Properties predicted by machine learning for real and hypothetical materials.

formula	space group	functional	mean electron mass [electron masses]
rhombohedral sodium hexachlorozirconate	R-3	ML-r2SCAN+rVV10	5.6
monoclinic Na3LiZr2S6	C2/m	ML-r2SCAN	0.89
monoclinic TlVAs2O9	P21	ML-r2SCAN	1.97
CsNaNpBr6	P-31c	ML-r2SCAN+rVV10	40
orthorhombic SrCu4S3	Cmcm	ML-r2SCAN	0.34
triclinic Ba3Sb2P4	P1	ML-r2SCAN	0.61
tetragonal Cs2Rb2AlCuBr4Cl6	I4/mmm	ML-r2SCAN+U+rVV10	2.04
orthorhombic CdAlPS	P212121	ML-HSE06 with spin-orbit coupling where it matters, over all directions	0.261
O44H24N4	P-1	ML-r2SCAN+rVV10	13.2
orthorhombic Na2Tb2Zn2Te3S3	Amm2	ML-r2SCAN+rVV10	0.46
rhombohedral Co2Ge3Se3	R-3	ML-r2SCAN	1.67
orthorhombic MgV2O3	Immm	ML-r2SCAN+U	0.46
monoclinic Rb2In2As2O	C2/m	ML-r2SCAN+rVV10	0.203
rhombohedral K4Rb2Cr3O12	R-3m	ML-r2SCAN	13.5
C14S4F8	P21/c	ML-r2SCAN+rVV10	3.5
trigonal Ca7Zn2PoO12	P3m1	ML-r2SCAN	0.57
orthorhombic Ba4As2Se	Pbam	ML-r2SCAN	0.39
rhombohedral Nb3Cu2Ni5O13	R3	ML-r2SCAN+U	5.5
CdGa2SeO3	P21/m	ML-r2SCAN	0.210
Ta2Ir2InSb	I-42d	ML-r2SCAN	0.36
Zn3OS2	P-62c	ML-r2SCAN	0.212
orthorhombic GdCr4InH2O16	Cmm2	ML-r2SCAN	5.6
monoclinic TeSe2O6	P21/c	ML-r2SCAN	0.79
orthorhombic LaAg5S4	Immm	ML-r2SCAN+rVV10	0.206
monoclinic K2Na3Y4CrSe10	C2/m	ML-r2SCAN+rVV10	3.1
rhombohedral Na3LuBr6	R-3	ML-r2SCAN+rVV10	1.61
orthorhombic NaCNbO4	Pnma	ML-r2SCAN	2.01
monoclinic C6H4Br2	P21/c	ML-r2SCAN+rVV10	2.74
monoclinic C7H10N2O6	P21	ML-r2SCAN+rVV10	7.8
Rb2PdBr2F2	Cmmm	ML-r2SCAN+rVV10	1.20
monoclinic SrCa(CO3)2	P21/m	ML-r2SCAN	1.84
triclinic C12H10CdN6O3	P-1	ML-r2SCAN+rVV10	8.2